Machine-learning estimates.

Formula	Symmetry	System	Theory	Remark	Result
BaMo4O8(PO4)2	I-42m	point defect Ta_Mo, under the most favorable growth conditions for the defect	ML-r2SCAN with HSE06 band edges	further charges may be stable	formation energy for E_F in the middle of the band gap 1.4 eV
Ra10Ca5Ge6N18	Cm	point defect K_Ra	an ML model of the study of a defect (r2SCAN, against HSE06's band edges, with one trapped carrier's self-interaction removed)	further charges may be stable	ΔH_f of the defect at E_F = E_VBM + E_g/2 in its most favorable growth limit 1.0 eV